Estimates from a network trained on simulations for possibly hypothetical materials

[ML-r2SCAN meta-GGA] AgHfTlO4 (Imma): optical permittivity ε_opt = 5.40
[an ML model of the study of a defect (r²SCAN, against HSE06's band edges)] Al3InP4 (#215), Zn substituting for In (remark: further charges may be stable): formation energy of the defect with the Fermi level at mid-gap, under growth conditions that favour it = 0.16 eV
[ML-r²SCAN+rVV10] Gd3Ga5O12(110) [Ia-3d] with a CaI2(0001) [P-3m1] overlayer (remark: this method failed a lab check): ideal work of separation (W_sep) = 0.32 J/m^2
[an ML model of a dielectric-dependent hybrid with spin–orbit coupling] β-AlGaO3/β-Al0.25In0.25Ga1.5O3 heterostructure, strained to β-In0.25Ga1.75O3 (001) (remark: this method failed a lab check): conduction band offset ΔE_c (positive if lower in β-AlGaO3) = -0.81 eV